Learned estimates of DFT results for possibly hypothetical materials (not simulated directly).

CdV3O8 (Cm); ML-HSE06; electronic contribution to the dielectric constant: 5.3
Ba$_{2}$S$_{5}$Y$_{2}$ (P1); ML-r2SCAN; electronic contribution to the dielectric constant: 5.3
Na2Sr4(O2)5 (P-1); ML-HSE06, on the structure from HSEsol; ε$_{∞}$ (HSE06): 2.7
Li$_{3}$Na$_{5}$S$_{8}$Ti$_{2}$ (C2/c); ML-r2SCAN; ε$_{∞}$ (r2SCAN): 4.0
F$_{14}$NbPZn$_{2}$ (C2); ML-HSE06; electronic contribution to the dielectric constant: 2.1
ClCuO$_{6}$Se$_{2}$Sm (P$\bar{1}$); ML-HSE06; electronic contribution to the dielectric constant: 3.4
CaAlSi$_{2}$O$_{6}$·H$_{2}$O (P1); ML-r2SCAN; electronic contribution to the dielectric constant: 2.6
La$_{4}$O$_{4}$S$_{2}$Te (Amm2); ML-r2SCAN; electronic contribution to the dielectric constant: 6.2
NiFe3O5F (P21); ML-HSE06; electronic contribution to the dielectric constant: 5.1
MgPtO3 (Cmcm); ML-PBE0; electronic contribution to the dielectric constant: 5.5
As$_{2}$CdGe$_{2}$MgP$_{2}$ (Cm); ML-HSE06; electronic contribution to the dielectric constant: 10
H$_{8}$LaN$_{4}$Na (Cc); ML-r2SCAN; electronic contribution to the dielectric constant: 2.9